Values estimated by a neural network for known or invented materials (not first-principles results):

ML-r²SCAN+rVV10, without spin-orbit coupling, over all directions run on BeHgTe2 (P3121) finished: effective mass of electrons = 0.43 m₀
ML-DFT (r2SCAN) run on F12 O3 Pb4 Sn1 Ti2 (I4_1/amd, #141) finished: effective mass of electrons = 10.3 m₀